A fitted model's guesses (not simulated directly):

1. Y2CoOSb4 (Amm2): ML-r2SCAN meta-GGA (remark: probably metallic, and in good metals electrons carry most of the heat) minimum lattice thermal conductivity 0.562 W/(m K)
2. MgCoSn (P4/nmm, No. 129): ML-r2SCAN meta-GGA (remark: probably metallic, and in good metals electrons carry most of the heat) minimum lattice thermal conductivity 0.725 W/(m K)
3. AgNiAuAl (P-3m1, No. 164): ML-r2SCAN meta-GGA (remark: probably metallic, and in good metals electrons carry most of the heat) minimum lattice thermal conductivity 0.714 W/(m K)
4. Mg4NiY12 (Im-3m, No. 229): ML-r2SCAN meta-GGA (remark: probably metallic, and in good metals electrons carry most of the heat) minimum lattice thermal conductivity 0.522 W/(m K)
5. AlCuMnIr (Pmmm, No. 47): ML-r2SCAN meta-GGA (remark: probably metallic, and in good metals electrons carry most of the heat) minimum lattice thermal conductivity 1.06 W/(m K)
6. Y3GaC3 (Pmma): ML-r2SCAN meta-GGA (remark: probably metallic, and in good metals electrons carry most of the heat) minimum lattice thermal conductivity 1.00 W/(m K)
7. Ag2Mn13 (P-1, No. 2): ML-r2SCAN meta-GGA (remark: probably metallic, and in good metals electrons carry most of the heat) minimum lattice thermal conductivity 0.87 W/(m K)
8. Sr8BeLa2 (Immm, No. 71): ML-r2SCAN meta-GGA (remark: probably metallic, and in good metals electrons carry most of the heat) minimum lattice thermal conductivity 0.264 W/(m K)